Values estimated by a neural network for possibly hypothetical materials (not calculations):

Na2InO2(OH) (space group Pnma) by ML-r2SCAN → CBM effective mass 0.35 m_0
amorphous As41Sn6Te53 by ML-r²SCAN+rVV10 (remark: a learned potential made the glass) → formation energy per atom (E_form) 0.10 eV per atom
CaTiO3/Sr0.5Pb0.5Sn0.5Ti0.5O3 heterostructure (substrate: Ca0.5Pb0.5SnO3(001)) by an ML model of a dielectric-dependent hybrid + spin-orbit coupling (remark: this method failed a lab check) → conduction-band edge of Sr0.5Pb0.5Sn0.5Ti0.5O3 above that of CaTiO3 0.77 eV
NaSbO3/K0.5Ag0.5Ta0.5Sb0.5O3 heterostructure (substrate: SrZr0.5Sn0.5O3(001)) by an ML model of a dielectric-dependent hybrid + spin-orbit coupling (remark: this method failed a lab check) → conduction-band edge of K0.5Ag0.5Ta0.5Sb0.5O3 above that of NaSbO3 2.12 eV
ZnLa2CsTe4I (space group I4/mcm, No. 140) by ML-r2SCAN → m_h* 0.68 m_0
Li5CoH8 (lithium cobalt hydride) (space group Cmmm, No. 65), (021) slab, from the bulk band edges by ML-HSE06 → IP 5.19 eV
(001)-oriented high-temperature tetragonal niobium oxyphosphate surface, from the bulk band edges by ML-HSE06 → IP 9.67 eV
germanium dioxide (space group P3121, No. 152), N at the O position by ML-HSE06 (remark: further charges may be stable) → (+/0) defect level above the top of the valence band 1.42 eV
Na8Li4NiBi3O16 (space group P2/m), at 300 K by ML-r2SCAN → κ_lat without phonon-isotope scattering 2.67 W/mK
Zn0.5Mg0.5S0.0625Se0.9375/Al0.6875Ga0.3125As0.3125Sb0.6875 heterostructure (substrate: GaAs0.5625Sb0.4375(110)) by ML-HSE06 + spin-orbit coupling (remark: this method failed a lab check) → conduction-band edge of Al0.6875Ga0.3125As0.3125Sb0.6875 above that of Zn0.5Mg0.5S0.0625Se0.9375 0.30 eV
(0001)-oriented Si2S3 surface (space group P-31m, No. 162) by ML-r²SCAN+rVV10 → surface energy γ 0.12 J/m²
β-Ga0.75Al1.25O3/β-Al0.75In0.5Ga0.75O3 heterostructure (substrate: β-Ga2O3(010)) by an ML model of a dielectric-dependent hybrid + spin-orbit coupling (remark: this method failed a lab check) → valence-band edge of β-Al1.25Ga0.75O3 above that of β-Al0.75In0.5Ga0.75O3 -0.10 eV
Sc-Mn-Au compound ScMnAu2 (space group P4/mmm, No. 123) by ML-r2SCAN → plasma frequency 5.26 eV
Ba4Pu4Au2Br11 (barium plutonium gold bromide) (space group I-4m2, No. 119) by ML-r²SCAN+rVV10 → formation energy -1.91 eV per atom
(01-18)-oriented F6ON7 surface (space group R3m, No. 160) by ML-r2SCAN → surface energy γ 0.05 J/m²
amorphous Al2O3-Ta2O5-Nb2O5 (40 mol% Ta2O5 and 14 mol% Nb2O5, balance Al2O3) by ML-r²SCAN with HSE06's shift (remark: a learned potential made the glass; this method failed a lab check) → estimated optical band gap (Tauc) 4.55 eV
Ba7TiB6O18 (space group R-3, No. 148) by ML-r2SCAN → CBM effective mass 21.0 m_0
tetragonal CuAu(101) contact on rhombohedral CrCl3(0001) by ML-r²SCAN+rVV10 with HSE06 band edges (remark: this method failed a lab check) → n-type Schottky barrier 0.82 eV
TaNb4Ni3BMo3 (space group P1, No. 1) by ML-r2SCAN → plasma frequency 2.29 eV
SrB4O6F2 (space group P-1), (001) surface by ML-r²SCAN+rVV10 → IP 7.56 eV
SrSc4Al2Ge14 (strontium scandium aluminum germanide) (space group Pbam, No. 55) by ML-r2SCAN → G 52 GPa
CsPbRhCl6 (cesium lead rhodium chloride) (space group P312, No. 149), (11-22) slab, from the bulk band edges by ML-HSE06 → IP 7.00 eV
MnMg30PO32 (space group Cm, No. 8) by ML-r²SCAN+U → G 117 GPa
K6PbF8 (space group R-3) by ML-r2SCAN → formation energy -2.84 eV per atom